# Properties predicted by machine learning for real and hypothetical materials (not calculations)

At the ML-r²SCAN+rVV10 level, C26H32N10NiS2 (space group P-1) shows an average electron effective mass of 12 mₑ.
At the ML-HSE06 level, a Li atom occupying a Zn lattice site (Li(Zn)) in ZnIn10O16 (space group R3m) (remark: further charges may be stable) shows a (0/−) CTL above the VBM of 0.6 eV.
According to ML-r²SCANh, Sr2ZrO4 (space group P3112) has an ε_s of 19.
According to ML-r²SCAN, Pd6Cu2Zn (space group Fmmm) (remark: without LO-TO splitting) has a highest Γ-point phonon frequency of 242 cm⁻¹.
According to ML-r²SCAN+rVV10 with HSE06 band edges, a film of barium hexafluoronickelate(IV) (11-20) on strontium sulfide (100) has a hole barrier from BaNiF6 into SrS of -3.1 eV.
At the ML-r²SCAN level, K4B2O5 (space group C2/c) shows an average electron effective mass of 0.6 mₑ.
According to ML-r²SCAN+rVV10, Tl3InHg4S6O (space group P-1) has a shear modulus of 10 GPa.
At the ML-r²SCAN level, the (10-10) surface of Cs2MgN3 (space group P-3m1) shows a work function Φ of 1.7 eV.